Crystal & Symmetry & System & Method & Remark & Result \\
\hline
V₃Rh contact on 4H-SiC(0001̄) & - & - & ML-r2SCAN with HSE06 band edges & this method failed a lab check & n-SBH 1.40 eV \\
monoclinic ordered Rb₀.₅K₀.₅SbO₂ & No. 5 & single Rb ↔ Sb site swap, charge: 0 & ML-r2SCAN & - & energy required to interchange two atoms on nearby lattice sites 1.74 eV \\
orthorhombic Sc₂AgSb₁₈Ir₃ & No. 38 & - & ML-r2SCAN & - & estimated bandgap energy 0.00 eV \\
orthorhombic TiNGa₂ & No. 63 & - & ML-r2SCAN & - & formation energy from the elements -0.76 eV per atom \\
Zr2Co2Sn & Cmmm & - & ML-r2SCAN & - & K_0 119 GPa \\
(C4N2S6F4)(BF6)2 & P-1 & - & ML-r2SCAN+rVV10 & - & conduction-band effective mass 8.9 m_0 \\
CrSbS₄ bilayer & - & - & ML-r2SCAN+rVV10 & this method failed a lab check & work of separation 0.272 J/m^2 \\
Ta5NbC6 & C2/m & neutral C vacancy, C-rich & ML-r2SCAN & - & defect formation enthalpy ΔH_f 0.43 eV \\
CaBiGaSe4 & P21/m & - & ML-r2SCAN+rVV10 & - & effective mass of a hole (m*_h) 0.76 m_0 \\
(112̄1)-oriented hexagonal Hf₆NiTe₂ surface & No. 189 & - & ML-r2SCAN & - & WF 3.72 eV \\
ZnNiTi(PO4)3 & R3c & - & ML-r2SCAN+U & - & formation energy from the elements -2.31 eV per atom \\
monoclinic Hg₂O & No. 8 & - & ML-r2SCAN & - & K_0 29.1 GPa \\
CsTmNpTl8S8 & Aea2 & - & ML-HSE06 & 4f levels left out & estimated bandgap energy 1.50 eV \\
V2CoH6 & C2/m & - & ML-r2SCAN & - & shear modulus 62 GPa \\
monoclinic Lu₆In₅GaO₁₈ & No. 8 & - & ML-r2SCANh & - & formation energy from the elements -2.85 eV per atom \\
melt-quenched amorphous Nb₀.₇₉La₀.₂₁O₂.₂₉ & - & - & ML-r2SCAN with HSE06's shift & a learned potential made the glass; this method failed a lab check & estimated optical band gap (Tauc) 4.31 eV \\
trigonal YTmS₂ & No. 164 & - & ML-r2SCAN, from the Fermi surface & - & mean intraband plasma frequency 4.25 eV \\
NbGa₃ contact on α-Ga₂O₃(0001) & - & - & ML-r2SCAN with HSE06 band edges & this method failed a lab check & n-SBH 0.96 eV \\
melt-quenched amorphous Si₀.₅₅B₀.₂₁Hf₀.₁₅Ti₀.₀₉O₁.₈₉₅ & - & - & ML-r2SCAN+rVV10 & a learned potential made the glass & density ρ 3.20 g/cc \\
H in W at 650 K & - & - & ML-r2SCAN & - & free energy change per solute atom on segregation from the bulk to grain boundaries -1.41 eV \\
monoclinic C₁₄H₁₂O₈SZn & No. 13 & C antisite on the H site, in the growth that favours it most & ML-r2SCAN with HSE06 band edges & further charges may be stable & defect formation energy E^f for a mid-gap Fermi level 1.71 eV \\
Cu2CdSiTe2Se2 & Fmm2 & P on Se's site & ML-DD-RSH-CAM & further charges may be stable & transition level ε(+1/0) measured from the VBM 0.03 eV \\
orthorhombic YPrIn₂O₆ & No. 26 & - & ML-r2SCAN+rVV10 & - & formation energy from the elements -2.85 eV per atom \\
tetragonal Tl₂MgGeSe₄ & No. 121 & - & ML-r2SCAN+rVV10 & - & K_0 32.4 GPa \\